Source of all values: a machine-learned model estimating the named method's output, not calculations or measurements. Some random noise has been added.

Here the binding energy of the complex for neutral pair from neutral constituents (isolated defects minus complex) for the Na–C complex (Na$_{i}$–C$_{Ge}$) in zinc blende Si$_{0.5}$Ge$_{0.5}$ (an ordered alloy) is given by surrogate hybrid DFT (HSE06) as about 0.3 eV.
Modelling the yttrium-titanium pair (Y_Ge–Ti_i) in Ge with surrogate hybrid DFT (HSE06), one finds that the pairing energy for neutral defects (energy cost of separating the pair) is 1.72 eV.
Q: What is the surrogate hybrid DFT (HSE06) association energy (neutral defects, positive if bound) for the aluminum–manganese complex (Al$_\text{Si}$–Mn$_\text{Si}$) in zinc-blende Si$_{0.5}$Ge$_{0.5}$ (atomically ordered alloy)? A: about 0.6 eV.
In this work, the interstitial trapping energy (energy before capture minus energy after, neutral charge states throughout) for α-Ge containing an extra Ni atom between lattice sites attached to a single Zn4V defect at the surrogate hybrid DFT (HSE06) level is 1.3 eV.
This section concerns an interstitial Ag atom held at a vacancy whose nearest neighbours include one Bi in α-Ge, whose interstitial detachment energy (cost of moving the added interstitial far from the cluster, all species neutral) in surrogate hybrid DFT (HSE06) is 3.17 eV.
